# Approximate values from a learned model for real and hypothetical materials (not simulated directly)

crystal	symmetry	method	electronic permittivity
monoclinic BiGaS3	P2_1/c	ML-r2SCAN and r2SCAN+rVV10	7.62